# Properties predicted by machine learning for real and hypothetical materials (not simulated directly)

Q: What does ML-r2SCAN+rVV10 give for Be5Cd12Hg8S25 [P21]?
A: The conduction-band effective mass along c is 0.193 m_0.

Task: estimate the ML-r²SCAN result for FrGa3Cr2O8(OH)6 [R-3m].
Answer: conduction-band effective mass along c 13.4 m_0